Rough figures, taken from calculations and perturbed at random.

Estimated electron barrier from the first layer into the second for the In₀.₈₇₅Al₀.₁₂₅As/In₀.₁₈₇₅Ga₀.₈₁₂₅As₀.₅₆₂₅Sb₀.₄₃₇₅ heterojunction, (001) orientation, at the in-plane lattice constant of InP (approximate HSE06 + SOC): 0.2 eV.
Property: electron barrier from the first layer into the second; system: the β-Al₀.₂₅Ga₁.₇₅O₃/β-Ga₂O₃ heterojunction, (2̄01) orientation, at the in-plane lattice constant of β-Al₀.₇₅Ga₁.₂₅O₃; approximate dielectric-dependent hybrid + SOC value: -0.2 eV.
The value we adopt for the approximate HSE06 + SOC electron barrier from the first layer into the second of the In₀.₃₇₅Al₀.₀₆₂₅Ga₀.₅₆₂₅P/GaAs₀.₈₁₂₅P₀.₁₈₇₅ heterojunction, (001) orientation, at the in-plane lattice constant of GaAs is -0.5 eV.
Note on the LaAl₀.₇₅Y₀.₂₅O₃/PbTiO₃ heterojunction, (001) orientation, at the in-plane lattice constant of SrTiO₃ (remark: this method failed a lab check: barrier for electrons): electron barrier from the first layer into the second with approximate dielectric-dependent hybrid + SOC is about -3.1 eV.
System: CdS0.5625Se0.4375/Zn0.1875Mg0.8125S0.625Te0.375 on InP(001); functional: approximate HSE06 + SOC; electron barrier from the first layer into the second: about 1.4 eV.
Within approximate HSE06 + SOC, the electron barrier from the first layer into the second for the CdSe/Zn₀.₈₇₅Mg₀.₁₂₅Te heterojunction, (001) orientation, at the in-plane lattice constant of CdSe comes to 1.5 eV.
We report the approximate dielectric-dependent hybrid + SOC electron barrier from the first layer into the second for KTa0.75Nb0.25O3/PbTiO3 on SrTiO3(001) (remark: this method failed a lab check: barrier for electrons) as 0.02 eV.
The approximate HSE06 + SOC electron barrier from the first layer into the second for the Hg₀.₃₇₅Mg₀.₆₂₅Te/Hg₀.₆₂₅Mg₀.₃₇₅Te heterojunction, (001) orientation, at the in-plane lattice constant of Cd₀.₅₆₂₅Mg₀.₄₃₇₅Te is -0.5 eV.
Result for In0.4375Ga0.5625P/In0.1875Ga0.8125P0.8125Sb0.1875 on GaAs(001), approximate HSE06 + SOC level, electron barrier from the first layer into the second: about 0.1 eV.
In this work, the electron barrier from the first layer into the second for MgTe/Cd0.875Mg0.125Se0.1875Te0.8125 on CdSe0.0625Te0.9375(110) at the approximate HSE06 + SOC level is -1.2 eV.
Approximate HSE06 + SOC | GaAs/Al0.125Ga0.875As0.8125P0.1875 on GaAs(001) | electron barrier from the first layer into the second | about 0.1 eV
